Machine-learning estimates, not calculations

We ran estimated DFT (r2SCAN) on the zinc–vacancy pair moving on the silicon sublattice in orthorhombic nickel monosilicide [Pnma, No. 62] and found that its migration barrier is 1.7 eV.

When N migration by the interstitial mechanism in AlAs [F-43m] (zinc-blende, charge +1) is calculated with estimated hybrid DFT (HSE06), the migration barrier is 1.63 eV.